# Properties predicted by machine learning for known or invented materials (not first-principles results)

| compound | space group | case | method | work function [eV] |
|---|---|---|---|---|
| (110) Mn5Ge3 surface | #140 | - | ML-r2SCAN meta-GGA | 4.56 |
| (100) GaCo4Au surface | #127 | - | ML-r2SCAN meta-GGA | 4.59 |
| (10-11) Hf2GeSb surface | #194 | - | ML-r2SCAN meta-GGA | 4.04 |
| (111) La3GdO surface | #221 | - | ML-r2SCAN+rVV10 | 3.35 |
| (-111) Mo11Al4 surface | #2 | - | ML-r2SCAN meta-GGA | 4.42 |
| (001) Sc4HfAg3 surface | #123 | - | ML-r2SCAN meta-GGA | 3.71 |
| YRhTe | P21/c | (001) surface | ML-r2SCAN meta-GGA | 3.51 |
| (0001) Ba3Ca9In2Ga9Rh4 surface | #164 | - | ML-r2SCAN meta-GGA | 2.42 |